| formula | symmetry | case | method | remark | result |
|---|---|---|---|---|---|
| amorphous Si₀.₆₈P₀.₃₂O₂.₁₆ | - | - | ML-r²SCAN with HSE06's shift | a learned potential made the glass; this method failed a lab check | predicted optical gap E_opt from Tauc extrapolation 7.74 eV |
| Sc4TiV3Ni5P | P4/nmm | - | ML-DFT-r2SCAN | - | bulk modulus 129 GPa |
| hexagonal Sc₂ThN | #194 | - | ML-DFT-r2SCAN | - | bulk modulus 84 GPa |
| rhombohedral MgNi₄Al₃ | #166 | (213̄4)-oriented surface | ML-DFT-r2SCAN | - | work function φ 4.26 eV |